Machine-learning estimates, not calculations

| compound | space group | system | functional | result |
|---|---|---|---|---|
| 4H-SiC | P63mc | Cl on Si's site next to a vacancy of Si | ML-HSE06 hybrid DFT | binding energy (positive if they attract) (Cl_Si(+1) + v_Si(-1) → Cl_Si–v_Si(0)) 2.43 eV |
| InGaZnO4 | P2/m | Y on Zn's site next to interstitial F, an ordered alloy | ML-HSE06 hybrid DFT | binding energy (positive if they attract) (Y_Zn(+1) + F_i(-1) → Y_Zn–F_i(0)) 0.93 eV |
| zinc-blende InP | F-43m | B on In's site next to C on P's site | surrogate HSE06 hybrid DFT | binding energy (positive if they attract) (Fermi level at the valence band's top) -0.1 eV |
| 2H-AlN | - | $\mathrm{P_{Al}}$-$\mathrm{Sc_{Al}}$ associate | ML-predicted HSE06 hybrid DFT | binding energy (positive if they attract) (Fermi level at mid-gap) 0.13 eV |
| alpha-quartz SiO$_{2}$ | P3$_{2}$21, no. 154 | complex formed by an As substitutional on Si and the vanadium interstitial | surrogate HSE06 hybrid DFT | binding energy (positive if they attract) (As_Si(-1) + vanadium_i(0) → As_Si–vanadium_i(-1)) 1.41 eV |
| diamond cubic Si | Fd-3m, no. 227 | $\mathrm{V_{Si}}$-$\mathrm{Mn_{i}}$ associate | estimated HSE06 hybrid DFT | binding energy (positive if they attract) (between neutral defects) 3.11 eV |
| zinc-blende GaAs | F-43m | La on Ga's site next to Zn on Ga's site | estimated HSE06 hybrid DFT | binding energy (positive if they attract) (Fermi level at the valence band's top) 0.16 eV |
| B4 ZnO | - | $\mathrm{As_{O}}$-$\mathrm{Li_{Zn}}$ associate | ML-predicted HSE06 hybrid DFT | binding energy (positive if they attract) (As_O(+3) + Li_Zn(-1) → As_O–Li_Zn(+2)) 2.78 eV |
| diamond-cubic Ge | Fd-3m | Bi on Ge's site next to a vacancy of Ge | estimated HSE06 hybrid DFT | binding energy (positive if they attract) (Bi_Ge(+1) + v_Ge(-1) → Bi_Ge–v_Ge(0)) 1.33 eV |
| cubic C | Fd-3m, no. 227 | $\mathrm{Ge_{C}}$-$\mathrm{Cr_{i}}$ associate | ML-estimated HSE06 hybrid DFT | binding energy (positive if they attract) (Ge_C(0) + Cr_i(+1) → Ge_C–Cr_i(+1)) 0.34 eV |
| monoclinic ZrO2 | P21/c | In on Zr's site next to interstitial Li | ML-predicted HSE06 hybrid DFT | binding energy (positive if they attract) (between neutral defects) 4.94 eV |
| monoclinic HfO2 | P21/c | In on Hf's site next to Y on Hf's site | estimated HSE06 hybrid DFT | binding energy (positive if they attract) (between neutral defects) 1.06 eV |
| zircon-type HfSiO$_{4}$ | - | $\mathrm{La_{Hf}}$-$\mathrm{Ta_{Hf}}$ associate | estimated HSE06 hybrid DFT | binding energy (positive if they attract) (Fermi level at mid-gap) 0.37 eV |
| alpha-Al$_{2}$O$_{3}$ | R-3c, no. 167 | $\mathrm{Cu_{i}}$-$\mathrm{H_{i}}$ associate | ML-estimated HSE06 hybrid DFT | binding energy (positive if they attract) (between neutral defects) 4.07 eV |
| cubic BN | - | C substitutional on B paired with a Cu substitutional on B | ML-predicted HSE06 hybrid DFT | binding energy (positive if they attract) (C_B(+1) + Cu_B(-1) → C_B–Cu_B(0)) 1.21 eV |
| α-GaN | - | $\mathrm{In_{Ga}}$-$\mathrm{Sn_{Ga}}$ associate | surrogate HSE06 hybrid DFT | binding energy (positive if they attract) (In_Ga(0) + Sn_Ga(+1) → In_Ga–Sn_Ga(+1)) -0.02 eV |
| rutile TiO2 | P42/mnm, #136 | C at an interstitial site complexed with a substitutional K impurity at the Ti site | ML-predicted HSE06 hybrid DFT | binding energy (positive if they attract) (between neutral defects) 4.88 eV |
| antiferrodistortive SrTiO$_{3}$ | - | $\mathrm{Al_{Sr}}$-$\mathrm{Te_{O}}$ associate | ML-HSE06 hybrid DFT | binding energy (positive if they attract) (Al_Sr(+1) + Te_O(+2) → Al_Sr–Te_O(+3)) 0.87 eV |
| wurtzite BeO | - | $\mathrm{Ga_{O}}$-$\mathrm{V_{O}}$ associate | surrogate HSE06 hybrid DFT | binding energy (positive if they attract) (Ga_O(+5) + v_O(+2) → Ga_O–v_O(+7)) -3.13 eV |
| beta-Si$_{3}$N$_{4}$ | - | $\mathrm{O_{N}}$-$\mathrm{Zn_{Si}}$ associate | ML-estimated HSE06 hybrid DFT | binding energy (positive if they attract) (Fermi level at the valence band's top) 0.93 eV |
| beta-Ga$_{2}$O$_{3}$ | - | $\mathrm{Be_{Ga}}$-$\mathrm{Ni_{i}}$ associate | ML-estimated HSE06 hybrid DFT | binding energy (positive if they attract) (Be_Ga(-1) + Ni_i(+2) → Be_Ga–Ni_i(+1)) 1.75 eV |
| rutile GeO2 | P42/mnm | B on Ge's site next to interstitial Cl | ML-predicted HSE06 hybrid DFT | binding energy (positive if they attract) (B_Ge(0) + Cl_i(+2) → B_Ge–Cl_i(+2)) 2.08 eV |
| zinc blende CdTe | - | $\mathrm{Cu_{Cd}}$-$\mathrm{N_{i}}$ associate | ML-predicted HSE06 hybrid DFT | binding energy (positive if they attract) (Fermi level at the valence band's top) 0.66 eV |